Surrogate-model predictions

a niobium arsenide (103)/molybdenum phosphide (0001) stack was studied in ML-predicted r2SCAN+rVV10, where its ideal work of separation equals 3.85 J/m².

a molybdenum(110)/zirconium silicate (100) stack was studied in ML-predicted r2SCAN+rVV10 (remark: this method failed a lab check: work of separation), where its ideal work of separation equals 1.37 J/m².

Within ML-predicted r2SCAN+rVV10, the bismuth oxide (−101) (bismite type)–iron(110) interface (remark: this method failed a lab check: a work of adhesion's change between two substrates) is found to have an ideal work of separation of 1.72 J/m².

an indium nitride (11-20)/YCuO2(11-20) stack was studied in ML-predicted r2SCAN+rVV10, where its ideal work of separation equals 1.5 J/m².

Pm-3m ZrRh3(100) on I4/mmm SrGa4(101) was studied in ML-predicted r2SCAN+rVV10, where its ideal work of separation equals 3.89 J/m².

Within ML-predicted r2SCAN+rVV10, a Sc5Ge3(10-10)/zirconium(10-11) stack is found to have an ideal work of separation of 3.01 J/m².

Im-3m Na(110) on Fm-3m YB12(111) was studied in ML-predicted r2SCAN+rVV10, where its ideal work of separation equals 1.84 J/m².

a tantalum arsenide (001)/strontium zinc oxide (001) stack was studied in ML-predicted r2SCAN+rVV10 (remark: this method failed a lab check: work of separation), where its ideal work of separation equals 2.61 J/m².